ML estimates for possibly hypothetical materials

N3 Si1 Y5 (space group R3m, No. 160) was studied in ML-HSE06, where its estimated band gap equals 0.00 eV.
Mg1 Ru3 Tm4 (space group P6/mmm, No. 191) was studied in ML-HSE06 (remark: 4f levels left out), where its estimated band gap equals 0.00 eV.
Within ML-HSE06, Cs2 O3 Th1 (space group Pc, No. 7) is found to have an estimated band gap of 4.14 eV.
Within ML-HSE06, As2 Ca3 O8 (space group R-3m, No. 166) is found to have an estimated band gap of 6.09 eV.
S3 Sn4 Te1 (space group Pmn2_1, No. 31) was studied in ML-HSE06, where its estimated band gap equals 0.79 eV.
Al1 B2 Mo2 (space group Cmmm, No. 65) was studied in ML-HSE06, where its estimated band gap equals 0.00 eV.
Ti2Pt2GaRh (space group I-42d) was studied in ML-HSE06, where its estimated band gap equals 0.35 eV.
F11 Ga1 Ni2 Pt1 (space group P-3m1, No. 164) was studied in ML-HSE06, where its estimated band gap equals 4.41 eV.